BaAs2S4 [Cc]
functional: ML-r2SCAN+rVV10
heat of formation: -0.8 eV/atom

1L-PdSe2/TiN(100) interface
functional: ML-r2SCAN+rVV10 with HSE06 band edges
remark: this method failed a lab check
barrier height Φ_Bn: 0.7 eV

a-Hf–Al–Si–O (17.1 at.% Hf, 9.1 at.% Al, 8.7 at.% Si and 65.2 at.% O)
functional: ML-DFT (r2SCAN)
remark: a learned potential made the glass
DC dielectric constant: 12

InSbSe [P2_13]
functional: ML-DFT (r2SCAN)
estimated bandgap: 0.6 eV

yttrium orthoarsenate [P6_3mc]
functional: ML-DFT (r2SCAN)
average electron effective mass: 0.5 m_0

film of Fm-3m VN(100) on I4/mcm W2B(211)
functional: ML-r2SCAN+rVV10
remark: this method failed a lab check
work of separation (WoS): 3.0 J/m²

chromic anhydride [P2_1/c]
functional: ML-r2SCAN+rVV10
m_h: 7 m_0

Sc4CsGeO2Te2(0 0 1) surface [P4/mmm]
functional: ML-RPBE
E_ads of OH (RPBE): -0.2 eV

MgCa3Se4 [P2_13], neutral V_Mg, Mg-rich regime
functional: ML-r2SCAN+rVV10
E_f: 4.6 eV

hilgardite-type Pb2B5O9Br, B_Br, optimal growth conditions for forming the defect
functional: ML-r2SCAN with HSE06 band edges
remark: further charges may be stable
defect formation energy E^f for a mid-gap Fermi level: 3.6 eV

Ta2AlC in contact with 6H-SiC(000-1)
functional: ML-r2SCAN with HSE06 band edges
remark: this method failed a lab check
barrier height Φ_Bn: 0.1 eV

KSiTaO5 [C2/c]
functional: ML-DFT (r2SCAN)
ε_inf: 3.5

CoFeB amorphous alloy (atomic ratio Co:Fe:B = 50:35:15)
functional: ML-DFT (r2SCAN)
remark: a learned potential made the glass; the modulus is about 15% above a fully relaxed glass's
Young's modulus of elasticity: 169 GPa

CdZn7Te8 [Pc]
functional: ML-r2SCAN+rVV10
heat of formation: -0.5 eV/atom

Sc4GeN4 [Pmmm]
functional: ML-DFT (r2SCAN)
resistivity ρ at 300 K: 28 micro-ohm cm

film of I4_1md NbP(103) on Fm-3m PbS(100)
functional: ML-r2SCAN+rVV10
remark: this method failed a lab check
work of separation (WoS): 0.8 J/m²

film of Fm-3m LiBr(100) on Cmcm InVO4(011)
functional: ML-r2SCAN+rVV10
remark: this method failed a lab check
work of separation (WoS): 0.6 J/m²

Pd host with Cr solute at T = 600 K
functional: ML-DFT (r2SCAN)
free energy of solute segregation to grain boundaries: -0.1 eV

a-Sn–Ge–Hf–O (19.7 at.% Sn, 8.7 at.% Ge, 5 at.% Hf and 66.7 at.% O)
functional: ML-r2SCAN+rVV10
remark: a learned potential made the glass
mass density (ρ): 6.4 g cm⁻³

Sn2ErTb2Se6 [P-6]
functional: ML-r2SCAN+rVV10
remark: 4f levels left out
estimated bandgap: 0.1 eV

Y2Au in contact with CdS(000-1)
functional: ML-DFT (r2SCAN)
interfacial energy per unit area (γ_int): -2.6 J/m²

Os2MnO6 [Pbcn]
functional: ML-DFT (r2SCAN)
total (electronic + ionic) dielectric constant: 26

Al0.1875Ga0.8125As0.375Sb0.625/Al0.75Ga0.25As on GaAs(001)
functional: ML-HSE06+SOC
remark: this method failed a lab check
conduction-band offset (Al0.75Ga0.25As minus Al0.1875Ga0.8125As0.375Sb0.625): 0.0 eV

WAl2N4 [I-4]
functional: ML-r2SCAN+rVV10
heat of formation: -1.0 eV/atom

Pt2PdTi6 [P-62m]
functional: ML-DFT (r2SCAN)
modulus of elasticity in shear: 55 GPa

Sn3AuRb [I4mm]
functional: ML-DFT (r2SCAN)
free-carrier plasma frequency: 4.9 eV

AlCa11P9 [Iba2]
functional: ML-r2SCAN+rVV10
average electron effective mass: 1.8 m_0

MgTe6O13 [R-3]
functional: ML-DFT (r2SCAN)
m_h: 4 m_0

TlPb2Cl5 [P21/c], Pb vacancy, in the growth that favours it most
functional: ML-r2SCAN+rVV10 with HSE06 band edges
remark: further charges may be stable
defect formation energy E^f for a mid-gap Fermi level: 0.0 eV

BeCdMg2Te4 [I-42m]
functional: ML-r2SCAN and r2SCAN+rVV10
ε_inf: 6.1

Ta(110)–KBr(001) interface
functional: ML-r2SCAN+rVV10 with HSE06 band edges
barrier height Φ_Bn: 1.5 eV

a-GeSiAsTeS (atomic ratio Ge:Si:As:Te:S = 26:9:7:8:50)
functional: ML-r2SCAN+D3
remark: a learned potential made the glass
energy of formation (E_form): -0.3 eV/atom